# Output of a DFT surrogate for real and hypothetical materials (not calculations)

Calculations on tetragonal Rb$_{2}$LiCu$_{5}$Se$_{6}$ in P$\bar{4}$m2, No. 115 with ML-r²SCAN yield a bulk modulus of 45.5 GPa.